Within ML-r2SCAN+rVV10, the (010) face of InAlTe3 in #9 is found to have an ionization potential of 5.26 eV.

The (110) surface of Tl3Al5O12 in Ia-3d was studied in ML-r²SCAN, where its ionization potential equals 6.55 eV.

The (10-10) face of BeO in #186 was studied in ML-r2SCAN+rVV10, where its ionization potential equals 7.37 eV.

Within ML-r²SCAN, the (10-10) surface of Rb3Bi2Cl6F3 in P-3m1 is found to have an ionization potential of 6.53 eV.

The (0001) face of MoCl2 in #164 was studied in ML-r2SCAN+rVV10, where its ionization potential equals 6.12 eV.

Within ML-r2SCAN+rVV10, the (0001) surface of ZnS2O6F2 in P-3 is found to have an ionization potential of 8.57 eV.

The (010) surface of TlSbF4 in C2/m was studied in ML-r²SCAN, where its ionization potential equals 6.52 eV.

Within ML-r2SCAN+rVV10, the (11-1) face of Rb2BiTe3 in #12 is found to have an ionization potential of 4.18 eV.